TiIr on a GaAs(110) substrate
functional: ML-r2SCAN with HSE06 band edges
remark: this method failed a lab check
φBn: 0.47 eV

NbGe2 on Ge(111)
functional: ML-r2SCAN with HSE06 band edges
remark: this method failed a lab check
φBn: 0.61 eV

MnSi on diamond(001)
functional: ML-r2SCAN with HSE06 band edges
remark: this method failed a lab check
φBn: 4.33 eV

VB2 on Ge(110)
functional: ML-r2SCAN with HSE06 band edges
remark: this method failed a lab check
φBn: 0.51 eV

Cr on an AlN(0001) substrate
functional: ML-r2SCAN with HSE06 band edges
remark: this method failed a lab check
φBn: 2.93 eV

YIn on Ge(111)
functional: ML-r2SCAN with HSE06 band edges
remark: this method failed a lab check
φBn: 0.42 eV

V3B2 on InAs(001)
functional: ML-r2SCAN with HSE06 band edges
remark: this method failed a lab check
φBn: -0.36 eV

Rh₂P on a Si(111) substrate
functional: ML-r2SCAN with HSE06 band edges
remark: this method failed a lab check
φBn: 0.51 eV

TiPt3 on H-terminated diamond(111)
functional: ML-r2SCAN with HSE06 band edges
remark: this method failed a lab check
φBn: 4.74 eV

HfSi on a CdZnTe₂(110) substrate
functional: ML-r2SCAN with HSE06 band edges
remark: this method failed a lab check
φBn: 0.50 eV

LaIr2 on H-terminated diamond(001)
functional: ML-r2SCAN with HSE06 band edges
remark: this method failed a lab check
φBn: 3.37 eV

Ta2AlC on AlGaAs2(001)
functional: ML-r2SCAN with HSE06 band edges
remark: this method failed a lab check
φBn: 0.68 eV

PtGe2 on 6H-SiC(0001)
functional: ML-r2SCAN with HSE06 band edges
remark: this method failed a lab check
φBn: 1.41 eV

LaPd₅ on a GaP(001) substrate
functional: ML-r2SCAN with HSE06 band edges
remark: this method failed a lab check
φBn: 1.29 eV

Ti₃Pt₅ on a diamond(110) substrate
functional: ML-r2SCAN with HSE06 band edges
remark: this method failed a lab check
φBn: 4.26 eV

HfW₂ on an AlN(101̄0) substrate
functional: ML-r2SCAN with HSE06 band edges
remark: this method failed a lab check
φBn: 2.66 eV